Within ML-r2SCAN+rVV10 with HSE06 band edges, Sb(0001) on AlF3(01−12) (rhombohedral trifluoride structure) is found to have a Schottky barrier to the conduction band of 1.79 eV.
Within ML-G0W0 with spin-orbit coupling, Sr2InGeN in P1, triclinic is found to have a predicted VBM–CBM gap of 0.53 eV.
Within ML-r2SCAN meta-GGA, Be3Cr on an a-SiO2 substrate (remark: a learned potential made the glass; this method failed a lab check) is found to have an EWF of 3.88 eV.
Within ML-r2SCAN+rVV10, glassy Si0.75Ca0.25OxNy (N/(N+O) = 0.5) (remark: a learned potential made the glass) is found to have an energy of formation of -2.10 eV per atom.
Cs2Cu(SO4)2 in Cc, monoclinic was studied in ML-r2SCAN meta-GGA, where its hole effective mass mh* equals 19.2 m_e.
Within ML-r2SCAN meta-GGA, the dilute limit of W doping in cobalt in P6_3/mmc, hexagonal is found to have a solution energy relative to the elemental solute of 0.47 eV.
Within ML-r2SCAN meta-GGA, Cs3AuF6 in P4/mnc, tetragonal is found to have a ΔHf of -2.34 eV per atom.
A (0001)-oriented surface of Sr2Ca(PO4)2 in R-3m, rhombohedral was studied in ML-r2SCAN meta-GGA, where its E_vac − E_VBM equals 4.57 eV.
Within ML-HSE06 hybrid DFT, BiZn2O2(NbO4) in Cmc2_1, orthorhombic is found to have a high-frequency relative permittivity of 4.05.
SrPd2Al3 in Cmcm, orthorhombic was studied in ML-r2SCAN meta-GGA, where its plasma frequency equals 3.64 eV.
Within an ML model of a dielectric-dependent hybrid with spin–orbit coupling, the interface of AgNbO3 with KxNa1−xSbO3 (x = 0.5) on Ba0.5Ca0.5HfO3(001) (remark: this method failed a lab check) is found to have a band offset VBM(AgNbO3) − VBM(K0.5Na0.5SbO3) of 0.97 eV.
Within ML-r2SCAN+U, Ra2U2O7 in Cmcm (remark: without LO-TO splitting) is found to have a maximum zone-center phonon frequency (no LO-TO splitting) of 733 cm⁻¹.